Surrogate-model predictions

1. magnesium oxide, interstitial Sb (Sb(i)) diffusion, q = +1: ML-predicted r2SCAN migration barrier 1.05 eV
2. 4H-silicon carbide, Pt–H defect pair (Pt(Si)–H(i)): ML-predicted HSE06 binding energy (positive if they attract) (Pt_Si(-1) + H_i(+1) → Pt_Si–H_i(0)) 1.78 eV
3. zirconia (space group P42/nmc, #137), C–vacancy pair moving on the O sublattice, tetragonal, q = +2: ML-estimated HSE06 migration barrier 2.13 eV
4. Cu2O (space group Pn-3m), Ru migration by the interstitial mechanism, cuprite, charge +4: ML-estimated HSE06 migration barrier 1.26 eV
5. monoclinic hafnium oxide, C–Cu defect pair (C(O)–Cu(Hf)): surrogate HSE06 binding energy (positive if they attract) (C_O(+6) + Cu_Hf(-2) → C_O–Cu_Hf(+4)) 4.14 eV
6. bixbyite In2O3 (space group Ia-3), Ta on In's site next to interstitial H: surrogate HSE06 binding energy (positive if they attract) (between neutral defects) -0.59 eV
7. gallium nitride, Cu–Si defect pair (Cu(Ga)–Si(N)): estimated HSE06 (remark: shallow levels aren't counted) transition level below conduction band (+5/+4) 3.1 eV
8. zinc oxide, interstitial Mn (Mn(i)) diffusion, q = +1: ML-estimated r2SCAN migration barrier 0.72 eV
9. CdTe (space group F-43m), F migration by the vacancy mechanism, zinc-blende, on Te's site, paired with a vacancy of Te, charge +1: ML-estimated r2SCAN migration barrier 1.6 eV
10. lanthanum aluminate (space group R-3c, #167), interstitial Se (Se(i)) diffusion, rhombohedral, q = +2: ML-predicted r2SCAN migration barrier 1.64 eV
11. zinc-blende ZnSe (space group F-43m), interstitial Cl next to interstitial O: estimated HSE06 binding energy (positive if they attract) (Cl_i(0) + O_i(0) → Cl_i–O_i(0)) 0.47 eV
12. zinc-blende SiGe (space group F-43m), vanadium (V, which isn't a vacancy) on Si's site next to interstitial F, an ordered alloy: surrogate HSE06 binding energy (positive if they attract) (between neutral defects) 0.97 eV
13. diamond cubic Si (space group Fd-3m), interstitial F next to interstitial Fe: ML-predicted HSE06 binding energy (positive if they attract) (F_i(+1) + Fe_i(+1) → F_i–Fe_i(+2)) -0.18 eV
14. lanthanum oxide (space group P-3m1, #164), interstitial Ta (Ta(i)) diffusion, hexagonal, q = +2: ML-HSE06 migration barrier 1.71 eV
15. CaF2 (space group Fm-3m), S migration by the interstitial mechanism, fluorite-type, charge -2: ML-predicted HSE06 migration barrier 1.06 eV
16. zinc-blende GaAs (space group F-43m), C on As's site next to Ga on As's site: estimated HSE06 (remark: shallow levels aren't counted) transition level below conduction band (0/-1) 0.91 eV
17. wurtzite AlN (space group P63mc), I on N's site next to Mn on Al's site: estimated HSE06 (remark: shallow levels aren't counted) transition level above valence band (0/-1) 4.96 eV
18. HZO (space group Pc, #7), Cu–Ta defect pair (Cu(Zr)–Ta(Zr)), compositionally ordered alloy: ML-estimated HSE06 binding energy (positive if they attract) (Cu_Zr(-1) + Ta_Zr(+1) → Cu_Zr–Ta_Zr(0)) 0.42 eV
19. tetragonal SrTiO3 (space group I4/mcm), B on Sr's site next to In on Ti's site: ML-predicted HSE06 binding energy (positive if they attract) (Fermi level at the conduction band's bottom) 0.11 eV
20. Si2N2O (space group Cmc21), Al on Si's site next to interstitial Be: surrogate HSE06 binding energy (positive if they attract) (Fermi level at the conduction band's bottom) 0.03 eV
21. germanium, interstitial Co (Co(i)) diffusion, q = 0: ML-predicted r2SCAN migration barrier 0.2 eV
22. tungsten diselenide (space group P63/mmc, #194), interstitial Hf (Hf(i)) diffusion, bulk 2H, q = +1: ML-predicted r2SCAN migration barrier 1.89 eV
23. β-Ga2O3 (space group C2/m), In on Ga's site next to interstitial Fe: ML-predicted HSE06 (remark: shallow levels aren't counted) transition level below conduction band (+1/0) 0.49 eV
24. theta-alumina, As–Si defect pair (As(O)–Si(Al)): ML-predicted HSE06 binding energy (positive if they attract) (Fermi level at mid-gap) 1.36 eV